Estimates for ideal, clean interfaces

With surrogate r2SCAN+rVV10, we obtain for a Ta2AlC(0001) [P63/mmc]/RuSb2(010) [Pnnm] junction (remark: this method failed a lab check: work of separation) a work of separation of 2.99 J m-2.
With surrogate r2SCAN+rVV10, we obtain for P6/mmm ZrB2(0001) on Im-3m Li(110) a work of separation of 3.68 J m-2.
With surrogate r2SCAN+rVV10, we obtain for a Hf2Te(001) [C2/m]/Cs2TeBr6(100) [Fm-3m] junction (remark: this method failed a lab check: work of separation) a work of separation of 0.39 J m-2.
Calculations on a LaZn(110) [Pm-3m]/VRh3(111) [Pm-3m] junction with surrogate r2SCAN+rVV10 yield a work of separation of 3.47 J m-2.
With surrogate r2SCAN+rVV10, we obtain for I-42d ZnSnP2(110) on Pnma CaSnO3(001) a work of separation of 1.29 J m-2.
With surrogate r2SCAN+rVV10, we obtain for a Ni3Sn4(001) [C2/m]/LiPb(01-12) [R-3m] junction a work of separation of 1.24 J m-2.
With surrogate r2SCAN+rVV10, we obtain for an Ag(100) [Fm-3m]/Ba2ZrS4(001) [I4/mmm] junction (remark: this method failed a lab check: work of separation) a work of separation of 0.81 J m-2.
Calculations on C2/m TaSb2(10-1) on P42/mnm Bi2MgO6(101) with surrogate r2SCAN+rVV10 (remark: this method failed a lab check: work of separation) yield a work of separation of 2.48 J m-2.